Properties predicted by machine learning for possibly hypothetical materials (not calculations).

formula & space group & system & functional & remark & result \\
\hline
Bi2Cu2O2PSe & #99 & neutral Bi monovacancy, Bi-rich chemical potentials & ML-r2SCAN meta-GGA & - & E_f 0.8 eV \\
β-GeO8P2Sr(001) surface & - & - & ML-r2SCAN meta-GGA & - & surface energy γ 0.9 J/m2 \\
O32PuTh15(-311) surface & #1 & - & ML-r2SCAN meta-GGA & - & surface energy γ 1.1 J/m2 \\
α-W(110) on top of Sr3V2O8(0001) & - & - & ML-r²SCAN+rVV10 with HSE06 band edges & this method failed a lab check & n-type SBH 0.6 eV \\
amorphous Mg37Zr37Si26 oxide & - & - & ML-r²SCAN+rVV10 & a learned potential made the glass & energy of formation -3.3 eV/atom \\
copper containing dissolved oxygen at 650 kelvin & - & - & ML-r2SCAN meta-GGA & - & grain boundary segregation free energy -0.8 eV \\
CaF4NaPd & #72 & - & ML-r²SCAN+U and HSE06 & - & high-frequency dielectric constant 2.6 \\
Ba7Bi2O2Pb & #139 & - & ML-r2SCAN meta-GGA & - & plasma energy 1.0 eV \\
V3B2 on AlGaN2(0001) & - & - & ML-r2SCAN meta-GGA & - & interfacial energy σ 1.6 J/m2 \\
Ag9LiSe3Tl2 & #129 & - & ML-r²SCAN+rVV10 & - & compression modulus 50 GPa \\
ordered SrAs7PbI0.5Br0.5 & #11 & - & ML-r2SCAN meta-GGA & - & r2SCAN electronic dielectric constant 10 \\
amorphous In36Ge32Te32 oxide & - & - & ML-r²SCAN+rVV10 & a learned potential made the glass & gravimetric density 5.6 g/cc \\
a-SiO2-Y2O3-MgO (molar ratio 60.1:22.7:17.2) & - & - & an ML model of a learned potential & - & specific mass 3.6 g/cc \\
Cd16N8Ta3Zr21 & #146 & - & ML-r2SCAN meta-GGA & - & estimated band gap Eg 0.0 eV \\
KTaO3/BaHfxSn1−xO3 (x = 0.5) interface, (001) orientation, at the in-plane lattice constant of SrZr0.5Hf0.5O3 & - & - & an ML model of a dielectric-dependent hybrid with spin–orbit coupling & this method failed a lab check & valence band offset (KTaO3 relative to BaHf0.5Sn0.5O3) 0.5 eV \\
C24H36N2O6 & #2 & - & ML-r²SCAN+rVV10 & - & hole mass 11 m_e \\
In0.6875Al0.3125As0.375P0.625/HgxCd1−xS (x = 0.125) interface, (001) orientation, at the in-plane lattice constant of InP & - & - & ML-HSE06 with spin–orbit coupling & this method failed a lab check & valence band offset (In0.6875Al0.3125As0.375P0.625 relative to Hg0.125Cd0.875S) 0.9 eV \\
hexagonal MoS2(0001) deposited on CuInS2(110) & - & - & ML-r²SCAN+rVV10 with HSE06 band edges & - & valence band offset (MoS2 relative to CuInS2) 0.0 eV \\
Bi10O24S3 & #5 & - & ML-r2SCAN meta-GGA & - & low-frequency dielectric constant 32 \\
Al5Au6Hf9Ir60 & #123 & - & ML-r2SCAN meta-GGA & - & E_f -0.5 eV/atom \\
AsBa9Ca3Pd4 & #115 & - & ML-r²SCAN+rVV10 & - & estimated band gap Eg 0.0 eV \\
Ag(100) on top of MgMoO4(110) & - & - & ML-r²SCAN+rVV10 with HSE06 band edges & this method failed a lab check & n-type SBH 0.9 eV \\
Ba3N8Nb2Ti3W2(110) surface & #216 & - & ML-r2SCAN meta-GGA & - & surface energy γ 1.2 J/m2 \\
GaP/Si0.4375Ge0.5Sn0.0625 interface, (001) orientation, at the in-plane lattice constant of GaP & - & - & ML-HSE06 with spin–orbit coupling & this method failed a lab check & conduction band offset (Si0.4375Ge0.5Sn0.0625 relative to GaP) -0.5 eV \\